# Predictions of a model fitted to DFT (not simulated directly)

ML-r2SCAN meta-GGA run on Y6Ge3SeS2 (P-1) finished: total solar absorptance of an opaque surface = 61.3 %
ML-r2SCAN meta-GGA run on SmFe7Pd3Rh3 (P-1) finished: total solar absorptance of an opaque surface = 39.1 %
ML-r2SCAN meta-GGA run on LaAuZn2In (I-4m2) finished: total solar absorptance of an opaque surface = 37.5 %
ML-r2SCAN meta-GGA run on Ca6Zn2InAg3Ir3 (Immm) finished: total solar absorptance of an opaque surface = 40.5 %
ML-r2SCAN meta-GGA run on Y5RhPd2 (Pbam) finished: total solar absorptance of an opaque surface = 43.9 %
ML-r2SCAN meta-GGA run on ScAu7Zn5 (Imm2) finished: total solar absorptance of an opaque surface = 26.9 %
ML-r²SCAN+rVV10 run on Ba2IrAuBi4 (Amm2) finished: total solar absorptance of an opaque surface = 47.9 %
ML-r2SCAN meta-GGA run on SrMgRhSn2 (P4/nmm) finished: total solar absorptance of an opaque surface = 43.7 %
ML-r2SCAN meta-GGA run on Ca2Ru2GaSi (P4mm) finished: total solar absorptance of an opaque surface = 52.2 %
ML-r2SCAN meta-GGA run on Ba2Mn2Sn5Mo2Rh5 (P-62m) finished: total solar absorptance of an opaque surface = 46.9 %
ML-r2SCAN meta-GGA run on V3Ni2Pt2 (Cmmm) finished: total solar absorptance of an opaque surface = 35.1 %
ML-r2SCAN meta-GGA run on ordered CaAu2Sn0.5Ge1.5 (P-4m2) finished: total solar absorptance of an opaque surface = 38.3 %
ML-r2SCAN meta-GGA run on SrIrIn4 (Pmma) finished: total solar absorptance of an opaque surface = 42.9 %
ML-r2SCAN meta-GGA run on ordered Mg1.5Hg0.5Pt3Ga (P4/mmm) finished: total solar absorptance of an opaque surface = 34.1 %
ML-r2SCAN meta-GGA run on HfPdGa5 (P4/mmm) finished: total solar absorptance of an opaque surface = 34.3 %
ML-r2SCAN meta-GGA run on SrCa2Ag6 (P6/mmm) finished: total solar absorptance of an opaque surface = 30.1 %
ML-r2SCAN meta-GGA run on TiMoC (Cmcm) finished: total solar absorptance of an opaque surface = 43.9 %
ML-r2SCAN meta-GGA run on Zr2AuPt (P4/mmm) finished: total solar absorptance of an opaque surface = 32.8 %
ML-r2SCAN meta-GGA run on Ba2Pd3Zn4Sn (P-4m2) finished: total solar absorptance of an opaque surface = 37.4 %
ML-r2SCAN meta-GGA run on SrNi4Po2 (P4_2/mnm) finished: total solar absorptance of an opaque surface = 47.0 %
ML-r2SCAN meta-GGA run on SrMnZnGa (Amm2) finished: total solar absorptance of an opaque surface = 44.3 %
ML-r2SCAN meta-GGA run on Zr4Cu2In5 (P2/m) finished: total solar absorptance of an opaque surface = 45.4 %
ML-r2SCAN meta-GGA run on NaZnBi6 (C2/m) finished: total solar absorptance of an opaque surface = 34.1 %
ML-r²SCAN+rVV10 run on Y6Sb2PO3 (C2/m) finished: total solar absorptance of an opaque surface = 63.1 %